Estimated by a model fitted to DFT

formula & space group & case & functional & result \\
\hline
cubic Y$_{2}$O$_{3}$ & Ia$\bar{3}$ & defect pair of an arsenic atom occupying an yttrium lattice site and the oxygen vacancy (AsY–VO) & surrogate hybrid DFT (HSE06) & binding energy (positive if they attract) (As_Y(-2) + v_O(0) → As_Y–v_O(-2)) 1.9 eV \\
zircon-type ZrSiO$_{4}$ & - & defect pair of a molybdenum atom occupying a silicon lattice site and a titanium atom occupying a silicon lattice site (MoSi–TiSi) & surrogate hybrid DFT (HSE06) & binding energy (positive if they attract) (Mo_Si(-1) + Ti_Si(-1) → Mo_Si–Ti_Si(-2)) 0.18 eV \\
wurtzite AlN & - & defect pair of a sulfur atom occupying a nitrogen lattice site and a sodium interstitial (S$_{\mathrm{N}}$–Na$_{\mathrm{i}}$) & ML-estimated hybrid DFT (HSE06) & binding energy (positive if they attract) (S_N(+1) + Na_i(+1) → S_N–Na_i(+2)) -0.48 eV \\
alpha-Al$_{2}$O$_{3}$ & R$\bar{3}$c & defect pair of a phosphorus atom occupying an aluminum lattice site and a zirconium atom occupying an aluminum lattice site (PAl–ZrAl) & surrogate hybrid DFT (HSE06) & binding energy (positive if they attract) (P_Al(-2) + Zr_Al(0) → P_Al–Zr_Al(-2)) 1.82 eV \\
zinc-blende GaSb & - & defect pair of a chlorine atom occupying an antimony lattice site and an iron atom occupying a gallium lattice site (ClSb–FeGa) & ML-estimated hybrid DFT (HSE06) & binding energy (positive if they attract) (Fermi level at the valence band's top) 0.92 eV \\
zinc-blende SiGe & - & defect pair of a nitrogen atom occupying a germanium lattice site and a nitrogen interstitial (N$_{\mathrm{Ge}}$–N$_{\mathrm{i}}$), alloy in an ordered configuration & surrogate hybrid DFT (HSE06) & binding energy (positive if they attract) (N_Ge(0) + N_i(0) → N_Ge–N_i(0)) 1.88 eV \\
ceria (cerium(IV) oxide) & - & complex of gallium at the cerium position and copper at the cerium position & surrogate hybrid DFT (HSE06) & binding energy (positive if they attract) (Fermi level at mid-gap) 0.37 eV \\
zinc-blende GaAs & F-43m & vacancy of Ga next to interstitial Ni & ML-hybrid DFT (HSE06) & binding energy (positive if they attract) (v_Ga(0) + Ni_i(0) → v_Ga–Ni_i(0)) 1.57 eV \\
alpha-GaN & - & defect pair of a carbon atom occupying a nitrogen lattice site and a sodium interstitial (C$_{\mathrm{N}}$–Na$_{\mathrm{i}}$) & surrogate hybrid DFT (HSE06) & binding energy (positive if they attract) (between neutral defects) 3.06 eV \\
bixbyite In$_{2}$O$_{3}$ & - & defect pair of a chlorine atom occupying an oxygen lattice site and a native oxygen interstitial (Cl$_{\mathrm{O}}$–O$_{\mathrm{i}}$) & ML-estimated hybrid DFT (HSE06) & binding energy (positive if they attract) (Cl_O(+1) + O_i(-2) → Cl_O–O_i(-1)) 1.32 eV \\
diamond cubic Si & - & defect pair of a gold substitutional and a palladium substitutional (AuSi–PdSi) & ML-estimated hybrid DFT (HSE06) & binding energy (positive if they attract) (Fermi level at the conduction band's bottom) 1.37 eV \\
alpha-quartz GeO2 & P3121 & Si on Ge's site next to Ta on Ge's site & ML-hybrid DFT (HSE06) & binding energy (positive if they attract) (Si_Ge(0) + Ta_Ge(+1) → Si_Ge–Ta_Ge(+1)) 0.06 eV \\
monoclinic HfO$_{2}$ & P2$_{1}$/c & defect pair of an aluminum atom occupying a hafnium lattice site and a strontium atom occupying a hafnium lattice site (AlHf–SrHf) & estimated hybrid DFT (HSE06) & binding energy (positive if they attract) (between neutral defects) 1.73 eV \\
monoclinic ZrO2 & P21/c & O on Zr's site next to interstitial F & estimated hybrid DFT (HSE06) & binding energy (positive if they attract) (between neutral defects) 1.53 eV \\
HfZrO4 & Pc & Y on Zr's site next to a vacancy of Zr, an ordered alloy & ML-hybrid DFT (HSE06) & binding energy (positive if they attract) (between neutral defects) 0.87 eV \\
wurtzite ZnO & P63mc & Cu on Zn's site next to interstitial Mn & ML-estimated hybrid DFT (HSE06) & binding energy (positive if they attract) (between neutral defects) 1.19 eV \\
3C-SiC & F$\bar{4}$3m & defect pair of an aluminum atom occupying a silicon lattice site and an aluminum atom occupying a silicon lattice site (AlSi–AlSi) & ML-estimated hybrid DFT (HSE06) & binding energy (positive if they attract) (Al_Si(-1) + Al_Si(0) → Al_Si–Al_Si(-1)) 0.12 eV \\
hexagonal La2O3 & P-3m1 & W on La's site next to interstitial O & surrogate hybrid DFT (HSE06) & binding energy (positive if they attract) (W_La(-3) + O_i(-2) → W_La–O_i(-5)) -0.17 eV \\
rutile SnO$_{2}$ & P4$_{2}$/mnm & defect pair of a titanium atom occupying a tin lattice site and a copper interstitial (Ti$_{\mathrm{Sn}}$–Cu$_{\mathrm{i}}$) & ML-predicted hybrid DFT (HSE06) & binding energy (positive if they attract) (Ti_Sn(+1) + Cu_i(+2) → Ti_Sn–Cu_i(+3)) 0.31 eV \\
Cu2O & Pn-3m & Sb on Cu's site next to Sn on Cu's site & ML-hybrid DFT (HSE06) & binding energy (positive if they attract) (Sb_Cu(0) + Sn_Cu(0) → Sb_Cu–Sn_Cu(0)) 0.26 eV \\
InGaZnO$_{4}$ & P2/m & defect pair of an iron atom occupying a zinc lattice site and a tellurium atom occupying an oxygen lattice site (FeZn–TeO), alloy in an ordered configuration & ML-hybrid DFT (HSE06) & binding energy (positive if they attract) (Fe_Zn(+1) + Te_O(+3) → Fe_Zn–Te_O(+4)) -0.52 eV \\
β-Si$_{3}$N$_{4}$ & P6$_{3}$/m & defect pair of a gallium atom occupying a nitrogen lattice site and a beryllium interstitial (Ga$_{\mathrm{N}}$–Be$_{\mathrm{i}}$) & ML-hybrid DFT (HSE06) & binding energy (positive if they attract) (Ga_N(+1) + Be_i(+2) → Ga_N–Be_i(+3)) -0.56 eV \\
diamond-cubic Ge & - & defect pair of a bismuth substitutional and a tellurium substitutional (BiGe–TeGe) & ML-predicted hybrid DFT (HSE06) & binding energy (positive if they attract) (Bi_Ge(+1) + Te_Ge(+2) → Bi_Ge–Te_Ge(+3)) -0.69 eV \\
β-Ga$_{2}$O$_{3}$ & - & defect pair of the gallium vacancy and a copper interstitial (V$_{\mathrm{Ga}}$–Cu$_{\mathrm{i}}$) & estimated hybrid DFT (HSE06) & binding energy (positive if they attract) (v_Ga(-2) + Cu_i(+1) → v_Ga–Cu_i(-1)) 3.78 eV \\
2H-WSe$_{2}$ & P6$_{3}$/mmc & defect pair of a magnesium atom occupying a tungsten lattice site and a cobalt interstitial (Mg$_{\mathrm{W}}$–Co$_{\mathrm{i}}$) & estimated hybrid DFT (HSE06) & binding energy (positive if they attract) (Mg_W(-2) + Co_i(+1) → Mg_W–Co_i(-1)) 1.19 eV \\
sinoite (Si$_{2}$N$_{2}$O) & - & defect pair of an aluminum atom occupying a silicon lattice site and a tungsten atom occupying a silicon lattice site (AlSi–WSi) & estimated hybrid DFT (HSE06) & binding energy (positive if they attract) (Al_Si(-1) + W_Si(+2) → Al_Si–W_Si(+1)) 1.52 eV \\
2H-WS2 & P63/mmc & Ga on W's site next to a vacancy of S & estimated hybrid DFT (HSE06) & binding energy (positive if they attract) (Ga_W(-1) + v_S(0) → Ga_W–v_S(-1)) 0.61 eV \\